Within ML-r2SCAN meta-GGA, amorphous As92Y8 oxynitride with 31% N (remark: a learned potential made the glass) is found to have a formation energy of -1.44 eV/atom. a-As13S76Sb11 was studied in ML-r²SCAN+D3 (remark: a learned potential made the glass), where its formation energy equals -0.02 eV/atom. Within ML-r²SCAN+D3, a-Ge53Sb15Se32 (remark: a learned potential made the glass) is found to have a formation energy of -0.04 eV/atom. Within ML-r2SCAN meta-GGA, amorphous Si44Ti43Y13 oxide (remark: a learned potential made the glass) is found to have a formation energy of -3.06 eV/atom. Within ML-r²SCAN+D3, a-Ge35Se43Si18Te4 (remark: a learned potential made the glass) is found to have a formation energy of -0.12 eV/atom. a-Si0.47La0.31Sc0.22OxNy (N/(N+O) = 0.22) was studied in ML-r2SCAN meta-GGA (remark: a learned potential made the glass), where its formation energy equals -2.93 eV/atom. a-Si0.49Sc0.43Y0.06Sr0.02O1.735 was studied in ML-r2SCAN meta-GGA (remark: a learned potential made the glass), where its formation energy equals -3.29 eV/atom. Within ML-r²SCAN+D3, a-Ge24S60Sb8Te8 (remark: a learned potential made the glass) is found to have a formation energy of -0.22 eV/atom. a-As27Se65Si8 was studied in ML-r²SCAN+D3 (remark: a learned potential made the glass), where its formation energy equals -0.11 eV/atom. a-Sc0.41Y0.3Si0.29O1.645 was studied in ML-r2SCAN meta-GGA (remark: a learned potential made the glass), where its formation energy equals -3.47 eV/atom. Within ML-r2SCAN meta-GGA, amorphous Si64La19Al17 oxide (remark: a learned potential made the glass) is found to have a formation energy of -3.11 eV/atom. Within ML-r2SCAN meta-GGA, a-Ta0.74Mg0.26O2.11 (remark: a learned potential made the glass) is found to have a formation energy of -2.91 eV/atom. a-Ga11Se12Si13Te64 was studied in ML-r²SCAN+D3 (remark: a learned potential made the glass), where its formation energy equals -0.10 eV/atom. amorphous Mg50As31Sr19 oxynitride with 6% N was studied in ML-r2SCAN meta-GGA (remark: a learned potential made the glass), where its formation energy equals -2.60 eV/atom. a-Al0.63Ta0.24Y0.13OxNy (N/(N+O) = 0.12) was studied in ML-r2SCAN meta-GGA (remark: a learned potential made the glass), where its formation energy equals -2.91 eV/atom. a-Mg9S75Se16 was studied in ML-r²SCAN+D3 (remark: a learned potential made the glass), where its formation energy equals -0.12 eV/atom. a-Si0.52Al0.29Y0.13Sc0.06OxNy (N/(N+O) = 0.16) was studied in ML-r2SCAN meta-GGA (remark: a learned potential made the glass), where its formation energy equals -2.79 eV/atom. Within ML-r²SCAN+D3, a-As23Sb7Se70 (remark: a learned potential made the glass) is found to have a formation energy of -0.01 eV/atom. Within ML-r²SCAN+D3, a-Al14Se16Te70 (remark: a learned potential made the glass) is found to have a formation energy of -0.11 eV/atom. a-Si0.84La0.16O1.92 was studied in ML-r2SCAN meta-GGA (remark: a learned potential made the glass), where its formation energy equals -3.04 eV/atom. a-Ti0.51Si0.43Ta0.06OxNy (N/(N+O) = 0.34) was studied in ML-r2SCAN meta-GGA (remark: a learned potential made the glass), where its formation energy equals -2.24 eV/atom. Within ML-r2SCAN meta-GGA, a-Si0.53Al0.31Sc0.16OxNy (N/(N+O) = 0.1) (remark: a learned potential made the glass) is found to have a formation energy of -2.87 eV/atom. a-As15Ge24Se61 was studied in ML-r²SCAN+D3 (remark: a learned potential made the glass), where its formation energy equals -0.12 eV/atom. a-Al0.66Ti0.18Si0.16O1.67 was studied in ML-r2SCAN meta-GGA (remark: a learned potential made the glass), where its formation energy equals -3.09 eV/atom. Within ML-r2SCAN meta-GGA, a-Si0.56Ta0.44OxNy (N/(N+O) = 0.4) (remark: a learned potential made the glass) is found to have a formation energy of -2.07 eV/atom. a-Si0.55Al0.21La0.13Ti0.11O1.83 was studied in ML-r2SCAN meta-GGA (remark: a learned potential made the glass), where its formation energy equals -3.10 eV/atom. amorphous As31Sb39Te30 was studied in ML-r²SCAN+D3 (remark: a learned potential made the glass), where its formation energy equals 0.05 eV/atom. a-Si0.73Ta0.22Al0.05O2.085 was studied in ML-r2SCAN meta-GGA (remark: a learned potential made the glass), where its formation energy equals -2.93 eV/atom. a-As8Ge27S31Si16Te18 was studied in ML-r²SCAN+D3 (remark: a learned potential made the glass), where its formation energy equals -0.18 eV/atom. Within ML-r2SCAN meta-GGA, amorphous Ti59Mg35Si6 oxide (remark: a learned potential made the glass) is found to have a formation energy of -2.91 eV/atom. a-Si0.65Al0.16Sc0.12Ti0.07O1.86 was studied in ML-r2SCAN meta-GGA (remark: a learned potential made the glass), where its formation energy equals -3.04 eV/atom. Within ML-r²SCAN+D3, a-Ga13Sb14Se45Te28 (remark: a learned potential made the glass) is found to have a formation energy of -0.20 eV/atom.